orthorhombic Be2SrSi2O7 (#18)
functional: ML-r²SCAN
rigidity modulus: 69 GPa